Machine-learning estimates for known or invented materials (not calculations):

GaN channel with an a-Sr0.8Al0.2O1.1 dielectric by ML-r2SCAN with hybrid band edges (remark: a learned potential made the glass; this method failed a lab check) → ΔE_c (barrier for electrons) 1.46 eV
GaN channel with an a-Pr0.7Sc0.3O0.91N0.39 dielectric by ML-r2SCAN with hybrid band edges (remark: a learned potential made the glass; this method failed a lab check; 4f levels left out) → ΔE_c (barrier for electrons) 0.78 eV
GaN channel with an a-Be0.6Sr0.4O dielectric by ML-r2SCAN with hybrid band edges (remark: a learned potential made the glass; this method failed a lab check) → ΔE_c (barrier for electrons) 1.82 eV
amorphous Al0.6B0.4O1.5 on GaN by ML-r2SCAN with hybrid band edges (remark: a learned potential made the glass; this method failed a lab check) → ΔE_c (barrier for electrons) 3.55 eV
Si channel with an a-Ho2Si2Se7 dielectric by ML-r2SCAN with hybrid band edges (remark: a learned potential made the glass; this method failed a lab check; 4f levels left out) → ΔE_c (barrier for electrons) 1.34 eV
GaN channel with an a-Lu0.9Ga0.1O1.5 dielectric by ML-r2SCAN with hybrid band edges (remark: a learned potential made the glass; this method failed a lab check) → ΔE_c (barrier for electrons) 1.22 eV
Si channel with an a-Hf0.8Al0.2O1.9 dielectric by ML-r2SCAN with hybrid band edges, after melting in r2SCAN (remark: this method failed a lab check) → ΔE_c (barrier for electrons) 1.56 eV
GaN channel with an a-Lu0.7Si0.3O1.65 dielectric by ML-r2SCAN with hybrid band edges (remark: a learned potential made the glass; this method failed a lab check) → ΔE_c (barrier for electrons) 2.25 eV